Estimated by a model fitted to DFT

With ML-HSE06, we obtain for the vacancy-iron pair (V$_{C}$–Fe$_{i}$) in 4H-SiC a binding energy (energy cost of separating the pair) for (V$_{C}$-Fe$_{i}$)$^{2+}$ from V$_{C}^{+}$ + Fe$_{i}^{+}$ of 1.65 eV. Calculations on the arsenic-hafnium pair (As$_{Si}$–Hf$_{Si}$) in alpha-quartz SiO$_2$ (P3$_2$21) with ML-predicted HSE06 yield a binding energy (energy cost of separating the pair) for (As$_{Si}$-Hf$_{Si}$)$^{+}$ from As$_{Si}^{+}$ + Hf$_{Si}^{0}$ of 0.26 eV. Calculations on the beryllium-beryllium pair (Be$_{Mo}$–Be$_{Mo}$) in 2H-MoS$_2$ (P6$_3$/mmc) with ML-estimated HSE06 yield a binding energy (energy cost of separating the pair) for (Be$_{Mo}$-Be$_{Mo}$)$^{2-}$ from Be$_{Mo}^{-}$ + Be$_{Mo}^{-}$ of 0.82 eV. Calculations on the carbon-molybdenum pair (C$_{O}$–Mo$_{Hf}$) in monoclinic HfO$_2$ (P2$_1$/c) with surrogate HSE06 yield a binding energy (energy cost of separating the pair) for E$_F$ = E$_v$ + E$_g$/2 of 2.33 eV.